Properties predicted by machine learning for real and hypothetical materials:

Q: What does ML-DFT-r2SCAN give for Hf and Si on each other's sites in Hf7SiTe16 (No. 1) (charge: 0)?
A: The formation energy of a close antisite pair is 1.30 eV.

Q: What does ML-DFT-r2SCAN give for Al and Ga on each other's sites in AlGa3Pt4La2 (No. 115) (charge: 0)?
A: The formation energy of a close antisite pair is -0.13 eV.

Task: estimate the ML-DFT-r2SCAN result for K and Zn on each other's sites in ZnK2GeS4 (No. 82) (charge: 0).
Answer: formation energy of a close antisite pair 2.61 eV

Task: estimate the ML-r2SCAN+rVV10 result for Pb and Ba on each other's sites in PbBaS4 (No. 79) (charge: 0).
Answer: formation energy of a close antisite pair 0.48 eV

Q: What does ML-r2SCAN+rVV10 give for Cs and Ga on each other's sites in GaCsSe2 (No. 122) (charge: 0)?
A: The formation energy of a close antisite pair is 4.13 eV.

Q: What does ML-DFT-r2SCAN give for Hf and In on each other's sites in In7HfMg4 (No. 164) (charge: 0)?
A: The formation energy of a close antisite pair is 0.94 eV.

Q: What does ML-r2SCAN+rVV10 give for Ba and Sr on each other's sites in Sr2Ba3Ge14P28 (No. 13) (charge: 0)?
A: The formation energy of a close antisite pair is 0.04 eV.

Task: estimate the ML-DFT-r2SCAN result for Zn and C on each other's sites in ZnTaTi2C (No. 123) (charge: 0).
Answer: formation energy of a close antisite pair 3.86 eV

Q: What does ML-DFT-r2SCAN give for Np and Ba on each other's sites in Hf2NpBa3O9 (No. 164) (charge: 0)?
A: The formation energy of a close antisite pair is 3.77 eV.

Task: estimate the ML-DFT-r2SCAN result for Eu and P on each other's sites in EuLiP3O9 (No. 2) (charge: 0).
Answer: formation energy of a close antisite pair 4.11 eV

Q: What does ML-DFT-r2SCAN give for Ca and Pt on each other's sites in PtCa6O8 (No. 225) (charge: 0)?
A: The formation energy of a close antisite pair is 3.12 eV.

Task: estimate the ML-DFT-r2SCAN result for Ge and Nb on each other's sites in Nb3Ge (No. 223) (charge: 0).
Answer: formation energy of a close antisite pair 0.62 eV

Q: What does ML-DFT-r2SCAN give for Ti and W on each other's sites in WTi (No. 227) (charge: 0)?
A: The formation energy of a close antisite pair is -0.11 eV.

Q: What does ML-DFT-r2SCAN give for Ni and Zn on each other's sites in Zn3NiSe4 (No. 121) (charge: 0)?
A: The formation energy of a close antisite pair is 0.42 eV.

Task: estimate the ML-r2SCAN+rVV10 result for Bi and Ca on each other's sites in Bi2Ca3Se6 (No. 166) (charge: 0).
Answer: formation energy of a close antisite pair 0.43 eV

Q: What does ML-DFT-r2SCAN give for Ni and W on each other's sites in NiW (Pnma) (charge: 0)?
A: The formation energy of a close antisite pair is 1.89 eV.

Q: What does ML-DFT-r2SCAN give for Pb and Cd on each other's sites in Pb3CdRhO6 (R-3c) (charge: 0)?
A: The formation energy of a close antisite pair is 0.65 eV.

Task: estimate the ML-DFT-r2SCAN result for Nb and Ti on each other's sites in NbTi15Sb8N7 (No. 8) (charge: 0).
Answer: formation energy of a close antisite pair -0.09 eV

Task: estimate the ML-DFT-r2SCAN result for Fe and Si on each other's sites in FeSc3Si3 (No. 12) (charge: 0).
Answer: formation energy of a close antisite pair 1.86 eV

Q: What does ML-DFT-r2SCAN give for As and S on each other's sites in IrAsS (No. 160) (charge: 0)?
A: The formation energy of a close antisite pair is 0.59 eV.

Q: What does ML-r2SCAN+rVV10 give for P and Sb on each other's sites in SbP3Se6 (P21/m) (charge: 0)?
A: The formation energy of a close antisite pair is 0.37 eV.

Task: estimate the ML-r2SCAN+rVV10 result for Br and In on each other's sites in InNaBr4 (No. 19) (charge: 0).
Answer: formation energy of a close antisite pair 3.34 eV

Task: estimate the ML-DFT-r2SCAN result for Mo and Sr on each other's sites in MoSr (No. 65) (charge: 0).
Answer: formation energy of a close antisite pair 3.63 eV

Q: What does ML-DFT-r2SCAN give for Fr and Zn on each other's sites in ZnFr2S2 (No. 72) (charge: 0)?
A: The formation energy of a close antisite pair is 3.65 eV.

Q: What does ML-DFT-r2SCAN give for Pa and Pd on each other's sites in PaSc3Pd12 (Im-3m) (charge: 0)?
A: The formation energy of a close antisite pair is 2.48 eV.

Q: What does ML-DFT-r2SCAN give for Ca and Fe on each other's sites in CaFe (Cmcm) (charge: 0)?
A: The formation energy of a close antisite pair is 2.19 eV.

Task: estimate the ML-r2SCAN+U result for Fe and Mg on each other's sites in MgFe2As2O8 (No. 1) (charge: 0).
Answer: formation energy of a close antisite pair -0.11 eV

Q: What does ML-DFT-r2SCAN give for Ir and Hf on each other's sites in Hf7AlFe7SiIr8 (Cmcm) (charge: 0)?
A: The formation energy of a close antisite pair is 2.46 eV.

Task: estimate the ML-DFT-r2SCAN result for Co and Cu on each other's sites in CoCuSi4O10 (P4/ncc) (charge: 0).
Answer: formation energy of a close antisite pair 0.81 eV

Q: What does ML-DFT-r2SCAN give for Ga and Te on each other's sites in Te3Ga13 (No. 161) (charge: 0)?
A: The formation energy of a close antisite pair is 0.66 eV.

Q: What does ML-r2SCAN+rVV10 give for Cd and Mg on each other's sites in Cd4MgSe5 (No. 160) (charge: 0)?
A: The formation energy of a close antisite pair is -0.07 eV.

Task: estimate the ML-r2SCAN+U result for Ca and Cu on each other's sites in Cu2CaO4 (No. 14) (charge: 0).
Answer: formation energy of a close antisite pair 2.97 eV